Surrogate-model predictions

Crystal, Space group, Case, Theory, Remark, Result
monoclinic HfO2, P21/c, I on O's site next to W on Hf's site, estimated HSE06 hybrid DFT, shallow levels aren't counted, (4−/3−) defect level above the top of the valence band 5.55 eV
4H-SiC, P63mc, Ti on Si's site next to Ti on Si's site, ML-HSE06 hybrid DFT, shallow levels aren't counted, (−/0) defect level above the top of the valence band 2.85 eV